Output of a DFT surrogate for known or invented materials (not simulated directly)

When CaMg₅In₂Pt₃ (P4₂/mnm) is calculated with ML-r2SCAN meta-GGA, the vibrational Helmholtz energy A_vib at 100 K is 24 meV atom⁻¹.
When Cr13O15F9 (R-3c) is calculated with ML-r2SCAN meta-GGA, the vibrational Helmholtz energy A_vib at 100 K is 73 meV atom⁻¹.
We ran ML-r2SCAN+rVV10 on Bi₃LaS₆ (C2/c) and found that its vibrational Helmholtz energy A_vib at 100 K is 22 meV atom⁻¹.
We ran ML-r2SCAN+U on cesium hexafluoromanganate(IV) (Cs₂MnF₆) (P6₃mc) and found that its vibrational Helmholtz energy A_vib at 100 K is 41 meV atom⁻¹.
When Mg4Bi2Te (I-42d) is calculated with ML-r2SCAN+rVV10, the vibrational Helmholtz energy A_vib at 100 K is 20 meV atom⁻¹.
We ran ML-r2SCAN+U on Na₂MgMnO₄ (P2/m) and found that its vibrational Helmholtz energy A_vib at 100 K is 68 meV atom⁻¹.
We ran ML-r2SCAN meta-GGA on GeBeS₂ (Cm) and found that its vibrational Helmholtz energy A_vib at 100 K is 51 meV atom⁻¹.
We ran ML-r2SCAN meta-GGA on DyI₅ (P2₁/m) and found that its vibrational Helmholtz energy A_vib at 100 K is 0 meV atom⁻¹.
When CaZnF4 (I41/a) is calculated with ML-r2SCAN meta-GGA, the vibrational Helmholtz energy A_vib at 100 K is 44 meV atom⁻¹.
We ran ML-r2SCAN meta-GGA on ZrAuPd (P6̄2m) and found that its vibrational Helmholtz energy A_vib at 100 K is 16 meV atom⁻¹.
When ordered In₀.₄Al₀.₆N (P2₁) is calculated with ML-r2SCAN meta-GGA, the vibrational Helmholtz energy A_vib at 100 K is 82 meV atom⁻¹.
When Zn₈Co₃₅Ni₅Sn₈Sb₈ (R3) is calculated with ML-r2SCAN+U, the vibrational Helmholtz energy A_vib at 100 K is 28 meV atom⁻¹.
When AuInSe₂ (P4₂/m) is calculated with ML-r2SCAN+rVV10, the vibrational Helmholtz energy A_vib at 100 K is 11 meV atom⁻¹.
We ran ML-r2SCAN meta-GGA on Cu2USeO8 (P21/c) and found that its vibrational Helmholtz energy A_vib at 100 K is 66 meV atom⁻¹.
We ran ML-r2SCAN+rVV10 on Hg₃In₂Se₆ (R3) and found that its vibrational Helmholtz energy A_vib at 100 K is 10 meV atom⁻¹.
When Sc3In3ZrSe8 (R-3m) is calculated with ML-r2SCAN+rVV10, the vibrational Helmholtz energy A_vib at 100 K is 17 meV atom⁻¹.
When Ti₂O(PO₄)₂ (Cmce) is calculated with ML-r2SCAN meta-GGA, the vibrational Helmholtz energy A_vib at 100 K is 92 meV atom⁻¹.
We ran ML-r2SCAN meta-GGA on Al2CoS4 (P-1) and found that its vibrational Helmholtz energy A_vib at 100 K is 47 meV atom⁻¹.
We ran ML-r2SCAN+rVV10 on RbY(TeO3)Cl2 (P21/c) and found that its vibrational Helmholtz energy A_vib at 100 K is 40 meV atom⁻¹.
When ordered BaTe₀.₅S₀.₅ (Pmmn) is calculated with ML-r2SCAN+rVV10, the vibrational Helmholtz energy A_vib at 100 K is 11 meV atom⁻¹.
When Cu₂CdSiTe₄ (Pmn2₁) is calculated with ML-r2SCAN meta-GGA, the vibrational Helmholtz energy A_vib at 100 K is 18 meV atom⁻¹.
When TlRbVS₃ (C2/m) is calculated with ML-r2SCAN+rVV10, the vibrational Helmholtz energy A_vib at 100 K is 23 meV atom⁻¹.
When BaAl2TeO6 (Pc) is calculated with ML-r2SCAN meta-GGA, the vibrational Helmholtz energy A_vib at 100 K is 70 meV atom⁻¹.
We ran ML-r2SCAN+U+rVV10 on FrFeCoI₅ (P3̄) and found that its vibrational Helmholtz energy A_vib at 100 K is 3 meV atom⁻¹.
When Y₂Ir (Fd3̄m) is calculated with ML-r2SCAN meta-GGA, the vibrational Helmholtz energy A_vib at 100 K is 13 meV atom⁻¹.
We ran ML-r2SCAN meta-GGA on Mg₂GaTaO₆ (P2₁/c) and found that its vibrational Helmholtz energy A_vib at 100 K is 69 meV atom⁻¹.
We ran ML-r2SCAN meta-GGA on Ba₄Bi₂O₇ (P2₁/c) and found that its vibrational Helmholtz energy A_vib at 100 K is 34 meV atom⁻¹.
We ran ML-r2SCAN+rVV10 on potassium dithiomolybdate (K₂MoO₂S₂) (C2/c) and found that its vibrational Helmholtz energy A_vib at 100 K is 42 meV atom⁻¹.
We ran ML-r2SCAN+U on Ca₂ScWS₆ (P2₁/c) and found that its vibrational Helmholtz energy A_vib at 100 K is 35 meV atom⁻¹.
We ran ML-r2SCAN+U on FeVF₅ (P4₂/mnm) and found that its vibrational Helmholtz energy A_vib at 100 K is 50 meV atom⁻¹.
When Ti₂VInFe₂O₁₁ (Fd3̄m) is calculated with ML-r2SCAN meta-GGA, the vibrational Helmholtz energy A_vib at 100 K is 67 meV atom⁻¹.
We ran ML-r2SCAN meta-GGA on silver aluminum sulfide (AgAlS₂) (I4̄2d) and found that its vibrational Helmholtz energy A_vib at 100 K is 37 meV atom⁻¹.